Approximate values: calculated results with some random noise added.

The unrelaxed work of separation for Re3Mn on amorphous Al2O3 (remark: a learned potential made the glass), according to approximate r2SCAN, is about 2.3 J/m^2.
The short answer is that the approximate r2SCAN complex binding energy (isolated defects minus complex) for B_Si⁺ + Mg_Si⁺ → (B_Si–Mg_Si)²⁺ for B on Si's site next to Mg on Si's site in α-quartz SiO2 (P3221) (remark: the host may rearrange around B_Si–Mg_Si(+2); the host may rearrange around Mg_Si(+1); a lower state of Mg_Si(+1) may be missing) is about 1.2 eV.
Our approximate HSE06 estimate of the complex binding energy (isolated defects minus complex) for Ga_As²⁻ + Si_As⁻ → (Ga_As–Si_As)³⁻ for the gallium-silicon pair (GaAs–SiAs) in zinc-blende AsGa is about -0.57 eV.
Applied to the Si0.75Ge0.25/Si(110) heterojunction with Sb on an interfacial Ge or Si site (sheet concentration of 1.19×10¹⁴ atoms/cm²) (remark: the alloy is an ordered stand-in), approximate r2SCAN gives the impurity segregation energy (interface minus bulk Si0.75Ge0.25) as -0.05 eV.
In the approximate r2SCAN description of carbon-vacancy-assisted migration of carbon-site nitrogen in diamond-cubic C (No. 227, singly negative, unpaired electrons: 2) (remark: If the spin changes on the way, to 0 unpaired electrons, the barrier in r2SCAN could be as low as 5.76 eV; If the spin changes on the way, to 0 unpaired electrons, the barrier in HSE06 could be as low as 6.05 eV, or lower if opposite spins part), the migration barrier for 3D percolation is about 6.32 eV.
[approximate r2SCAN] The (2+/+) CTL above the VBM for C on O's site next to Si on Hf's site in HfZrO4 (Pc, an ordered alloy) is about 2.4 eV.
The entry for a Sr3SiO(010)/TeO3(01-12) junction records the approximate r2SCAN+rVV10 with HSE06 band edges ΔEv (Sr3SiO relative to TeO3) as 3.4 eV.
The table lists the approximate HSE06 complex binding energy (isolated defects minus complex) for neutral pair from neutral constituents for the boron-phosphorus pair (BSi–PSi) in 4H-CSi (No. 186) as about 3.88 eV.
For niobium-vacancy-assisted migration of niobium-site tin in bcc Nb (No. 229), the vacancy formation energy E_f at the approximate r2SCAN level of theory is about 3.11 eV.
Next is interstitial F at the AlAs/GaAs(001) interface (sheet concentration of 0.78×10¹⁴ atoms/cm²), where approximate r2SCAN puts the impurity segregation energy (interface minus bulk AlAs) at -0.2 eV.
